Neural-network predictions:

Calculations on Bi₄Si₃O₁₂ (space group I4̄3d) with ML-HSE06, on the structure from r2SCANh yield an optical dielectric constant ε_∞ calculated with HSE06 of 3.72.

With ML-r2SCAN+rVV10, we obtain for Pm-3m NdCd(100) on Pnma MoGe2(001) (remark: this method failed a lab check) an ideal work of separation of 3.25 J/m2.